Estimates, from a fitted model

For each compound: ML-estimated band gap E_g [eV]; ML-estimated incompressibility [GPa]; ML-estimated total thermal conductivity [W m⁻¹ K⁻¹]
Ce0.92Sm0.08O1.9 (cerium samarium oxide) [Fm-3m] is 3.19 198 8.4
LaZn2GaS5 (lanthanum zinc gallium sulfide) [P-1] is 3.01 61 1.33
Fe10Ba8B12S41 is 1.78 38.8 1.55
Pb0.95Mg0.05Te (lead magnesium telluride) is 0.37 40.6 1.65
Rb3Er2I9 (rubidium erbium iodide) is 3.55 12.3 0.469
Rb2MoCu2S4 (rubidium molybdenum copper sulfide) is 1.86 28.3 1.50
Cs2AgBiCl2Br4 is 2.41 24.6 0.345
InAgGeSe4 is 1.69 33.8 0.80
HoPSe2S2 is 2.38 38.6 1.68
Na4In2Ti8O21 (sodium indium titanium oxide) is 3.26 135 1.99
Ga3Tl2AlTe5Se2 is 1.30 25.9 0.478
Nd3S2NO is 2.37 78 2.15
Cs2LiIn0.95Au0.05Cl6 is 4.06 20.5 0.63
Bi2InSe4Cl is 1.12 39.3 0.55
In0.53Ga0.47P (indium gallium phosphide) is 1.91 78 17.6
Ca2ReAlN6 (calcium rhenium aluminum nitride) is 2.15 111 5.1